Surrogate-model predictions

We ran estimated HSE06 on an extra Cu atom between lattice sites adjacent to one Ag atom in place of a host Si atom in diamond cubic Si and found that its defect-pair binding energy for Ag_Si(-1) + Cu_i(0) → Ag_Si–Cu_i(-1) is 1.27 eV.
We ran estimated HSE06 on a N_i interstitial beside a vacancy on the Hf site in monoclinic HfO2 and found that its fixed-charge binding energy for v_Hf(-4) + N_i(-1) → v_Hf–N_i(-5) is -0.01 eV.
We ran estimated HSE06 on a nearest-neighbor pair of substitutional Hf on the Ga sublattice and C at a Ga site in wurtzite GaN and found that its binding energy when E_F lies at the conduction band's bottom is 0.73 eV.
When the Fe_i defect and N at a site normally held by O on neighbouring sites in α-Al2O3 is calculated with ML-estimated HSE06, the binding energy (positive if they attract) (N_O(+1) + Fe_i(+3) → N_O–Fe_i(+4)) is -0.09 eV.